- MgTa2O6 (space group P-1): ML-r2SCAN+U (remark: without LO-TO splitting) highest phonon wavenumber at q = 0 (without LO–TO splitting) 904 1/cm